Values estimated by a neural network for possibly hypothetical materials (not first-principles results).

Calculations on a film of cubic LaH2(111) on cubic CdS(111)A with ML-r2SCAN+rVV10 (remark: this method failed a lab check) yield a work of separation of 1.45 J/m².